Output of a DFT surrogate for materials that may not exist

Calculations on the V-Rh compound V7Rh in I4/mmm, tetragonal with ML-r²SCAN yield a G of 65 GPa.

Calculations on UPo in Fm-3m, cubic with ML-r2SCAN+rVV10 yield a G of 21.0 GPa.

Calculations on the Hf-Nb-Mo compound HfNb2Mo in F-43m, cubic with ML-r²SCAN yield a G of 33.5 GPa.

With ML-r2SCAN+U, we obtain for Mo4BiPaEr8O8 in Cc, monoclinic a G of 69 GPa.

With ML-r²SCAN, we obtain for SrMgAg2Pt2 in P-3m1 a G of 32.9 GPa.

Calculations on the La-Pt-Cu compound La4Pt3Cu in P-1, triclinic with ML-r²SCAN yield a G of 17.8 GPa.

With ML-r²SCAN, we obtain for the Nb-Mn-Ga compound Nb2Mn3Ga in R-3m, rhombohedral a G of 100 GPa.

With ML-r²SCAN, we obtain for Au3GaZn3Mg3Ca in P4/mmm, tetragonal a G of 24.2 GPa.

With ML-r²SCAN, we obtain for Ba6SiSnTe2 in Pnma, orthorhombic a G of 12.1 GPa.

With ML-r²SCAN, we obtain for Ca2Cu4GaGe3 in P-4m2 a G of 41.0 GPa.

With ML-r²SCAN, we obtain for V3K2SbO11 in P1, triclinic a G of 27.6 GPa.

With ML-r²SCAN, we obtain for ScTa2Ge4BiO16 in I-4m2, tetragonal a G of 80 GPa.